At the ML-r²SCAN+rVV10 level, Rb7Ti8O20 [P21/m] shows an effective mass of holes in the c direction of 10.9 m0.

According to ML-r²SCAN with spin–orbit coupling, C9H8INO2 [P-1] has a CB spin splitting of 0.0 meV.

According to ML-r2SCAN, MnCo3Sn8 [P4/mmm] has an energy of the lowest non-ferromagnetic order relative to the ferromagnetic state of -16 meV per magnetic atom.

At the ML-r2SCAN level, CaRuPtSi2 [I-4m2] shows a reflectance at a wavelength of 450 nm of 42.2 %.

At the ML-r²SCAN+rVV10 level, C10H9FN2O4 [P21] shows a splitting of the top two valence bands of 0.001 eV.

According to ML-r2SCAN, Te2TiAl [Fm-3m] has an E_coh of 3.66 eV/atom.

According to ML-r²SCAN+rVV10, Sr2TiBi [P4/mmm] has a real part of the dielectric constant at a wavelength of 633 nm of 5.1.

At the ML-r²SCAN+rVV10 level, AuCuCl6 [P-1] shows a phonon free energy at 50 K of 31.2 meV/atom.

At the ML-r2SCAN level, YPd2Si2 [P4/nmm] shows an ε2^inter(1 eV) of 24.3.

According to ML-r2SCAN, TlPt2S3 [R-3m] has a V/N of 22.7 A^3/atom.

At the ML-HSE06 level, CuCr2F12 [P-1] shows a refractive index of 1.74.

At the ML-r2SCAN level, AcLaZnGe4 [I4mm] shows an opaque-surface solar absorptance α_sol of 40.8 %.